Note: every value here is a machine-learned estimate of the named method's result; none was calculated or measured. Some random noise has been added.

The estimated HSE06 number for the association energy (neutral pair from neutral constituents, isolated defects minus complex) of Ge-site Sb complexed with Si-site Bi (Sb(Ge)–Bi(Si)) in zinc blende SiGe (F-43m, ordered alloy structure) is 0.5 eV.
Using estimated r2SCAN, we find that the interfacial dopant segregation energy for titanium at an interstitial site at the plane of contact between Y₅Ge₃ and Si(111) (remark: an idealized interface) is about -1.2 eV.
The estimated r2SCAN data give the interfacial segregation energy for an interface between Pt and Si(001) containing the fluorine interstitial (remark: an idealized interface) as about -0.95 eV.
We consider a substitutional Cr impurity at the Cu site paired with a substitutional Pt impurity at the Cu site in cuprous oxide (Pn-3m), for which the estimated HSE06 binding energy (isolated defects minus complex) for neutral pair from neutral constituents is 1.2 eV.
Evaluating the interfacial segregation energy (energy at the preferred interface site, taking the semiconductor interior as zero) for Y on SiGe(001) with silver at an interstitial site at the interface (remark: an idealized interface) with estimated r2SCAN gives -3.0 eV.
The pair binding strength (energy by which the neutral pair lies below its separate neutral constituents) for the Ti_Mo substitutional defect directly beside the manganese adatom in MoS₂ monolayer, according to estimated HSE06, is 2.36 eV.
We consider Y₂SiO₅(1̄11) (X2 oxyorthosilicate structure) covered first with 6.6e14 boron atoms per square centimetre and then with Au(001) (remark: this method failed a lab check: a work of adhesion's change between two substrates), for which the estimated r²SCAN+rVV10 relaxed separation energy per unit area is about 1.2 J/m2.
This section concerns an extra hafnium atom between lattice sites at the interface of ZrSi₂ (C49) on SiGe(110) (remark: an idealized interface), whose segregation energy (dopant energy at the best interface site minus that inside the semiconductor) in estimated r2SCAN is -2.74 eV.
Using estimated r2SCAN, we find that the film-substrate work of separation (including relaxation, with the impurity remaining on the surface where it is more stable) for Ir(111) in contact with B-terminated VB₂(0001) (aluminium diboride structure) across an interface containing 9.3 atoms of aluminum per square nanometre (remark: not checked against measurements) is about 3.1 J/m2.
Based on estimated r2SCAN, the solute segregation energy (energy with the dopant at its preferred interface site less that with it in the semiconductor) for the C_Si substitutional defect at an interface site in the amorphous Y₀.₈Sr₀.₂O₁.₄/Si(001) stack (remark: an idealized interface; a learned potential made the glass) is estimated at -0.84 eV.
Question: For a vacant site bordered by three Al and one P in substitutional positions in Ge, what is the vacancy-dopant cluster binding energy (amount by which the neutral cluster lies below all its isolated neutral parts) in estimated HSE06? Answer: 2.6 eV.
The estimated HSE06 binding energy of the complex (positive means attraction) for neutral defects for substitutional bismuth on the silicon site next to interstitial tungsten (Bi_Si–Wᵢ) in 4H-SiC (P6₃mc) is 0.0 eV.
